ML-r2SCAN predicts that the (100) face of cubic BaO2 in Pa-3, No. 205 has an ionization potential of 3.67 eV.
ML-r2SCAN gives the (11-20) face of trigonal Li6LaAs3 in P31m, No. 157 an ionization potential of 3.86 eV.
ML-r2SCAN+rVV10 predicts that the (010) face of orthorhombic AgCu2AsS4 in Pmn21, No. 31 has an ionization potential of 5.30 eV.
ML-r2SCAN gives the (103) face of tetragonal KZn4P3 in P4/mmm, No. 123 an ionization potential of 3.82 eV.
ML-r2SCAN gives the (0001) surface of In18WMo2Se36 in P-3 an ionization potential of 5.93 eV.
ML-r2SCAN+U+rVV10 gives the (101) face of triclinic K3Mn2Cl7 in P-1, No. 2 an ionization potential of 6.00 eV.
ML-r2SCAN+rVV10 predicts that the (210) face of orthorhombic KCd2AlTe4 in Pmn21, No. 31 has an ionization potential of 5.24 eV.
ML-r2SCAN gives the (312) surface of Sr3SiO5 in I4/mcm an ionization potential of 3.68 eV.